| formula | space group | system | method | remark | result |
|---|---|---|---|---|---|
| β-Al0.75Ga1.25O3/β-In0.25Ga1.75O3 on β-Al0.5Ga1.5O3(001) | - | - | an ML model of a dielectric-dependent hybrid with spin–orbit coupling | this method failed a lab check | hole barrier from β-Al0.75Ga1.25O3 into β-In0.25Ga1.75O3 -0.10 eV |
| S2Yb2InGe | P4mm | - | ML-r²SCAN+rVV10 | - | E_form -1.44 eV per atom |
| PdGe2O6 | C2/m | neutral O monovacancy, under oxygen-rich conditions | ML-DFT (r2SCAN) | - | formation energy E_f 2.47 eV |
| PdGa5/Ga2AsSb(110) interface | - | - | ML-r²SCAN with HSE06 band edges | this method failed a lab check | ΦBn 0.26 eV |
| Na2InGaSn4 | I-42d | - | ML-DFT (r2SCAN) | - | CBM effective mass 0.186 m₀ |
| Zn3Mn on amorphous Al2O3 | - | - | ML-DFT (r2SCAN) | a learned potential made the glass | unrelaxed interfacial separation energy per unit area 0.72 J/m² |
| Hf4Ni2Zn5 | Pbam | - | ML-DFT (r2SCAN) | - | estimated energy band gap 0.00 eV |
| TbNiC2 | Amm2 | Ni and C on each other's sites, charge: 0 | ML-DFT (r2SCAN) | - | swap energy ΔE_swap for two nearby atoms 2.94 eV |
| glassy Ge31.4Al2.4O66.3 | - | - | ML-r²SCAN+rVV10 | a learned potential made the glass | modulus of elasticity 45.0 GPa |
| Ga2Nb3S6 | R32 | - | ML-DFT (r2SCAN) | - | G-modulus 25.8 GPa |
| Fe3Cr electrode on a-SiO2 | - | - | ML-DFT (r2SCAN) | a learned potential made the glass | unrelaxed interfacial separation energy per unit area 1.58 J/m² |
| Ni7Ge4 | Imm2 | - | ML-DFT (r2SCAN) | - | G-modulus 56 GPa |
| LaZr7N8 | Fm-3m | - | ML-DFT (r2SCAN) | - | G-modulus 147 GPa |
| Bi3W2SbO12 | P1 | - | ML-DFT (r2SCAN) | - | estimated energy band gap 2.34 eV |
| ThOBr | P4/nmm | - | ML-DFT (r2SCAN) | - | ωp 1.77 eV |
| BiAuSc2O6 | Ibca | - | ML-DFT (r2SCAN) | - | estimated energy band gap 1.48 eV |